Surrogate-model predictions

ML-predicted r2SCAN+rVV10 run on Fd-3m MgSc2S4(100) on Fm-3m RbI(100) finished: work of separation = 0.36 J/m²
ML-predicted r2SCAN+rVV10 run on Ti2AlC (0001) (P63/mmc) on an Ag2F (10-10) (P-3m1) substrate finished: work of separation = 4.43 J/m²
ML-predicted r2SCAN+rVV10 run on I41/a CaWO4(001) on Pbcn BiVO4(010) finished: work of separation = 1.25 J/m²
ML-predicted r2SCAN+rVV10 run on Be (0001) (P63/mmc) on a GeSe (001) (Pnma) substrate (remark: this method failed a lab check: work of separation) finished: work of separation = 0.59 J/m²